an ML model of a dielectric-dependent hybrid with spin–orbit coupling gives the junction between strontium titanate and KₓNa₁₋ₓTaO₃ (x = 0.5) on CaSnO₃(001) (remark: this method failed a lab check) a VBO (first layer − the second layer) of 0.44 eV. an ML model of a dielectric-dependent hybrid with spin–orbit coupling predicts that AgTaO3/LaAl0.5Y0.5O3 on LSAT(001) (remark: this method failed a lab check) has a VBO (first layer − the second layer) of 0.86 eV. an ML model of a dielectric-dependent hybrid with spin–orbit coupling predicts that K0.5Ag0.5SbO3/NaSbO3 on Ba0.5Sr0.5TiO3(001) (remark: this method failed a lab check) has a VBO (first layer − the second layer) of 1.13 eV. an ML model of a dielectric-dependent hybrid with spin–orbit coupling predicts that the junction between strontium titanate and PbTiₓGe₁₋ₓO₃ (x = 0.75) on CaZr₀.₅Ge₀.₅O₃(001) (remark: this method failed a lab check) has a VBO (first layer − the second layer) of -1.01 eV.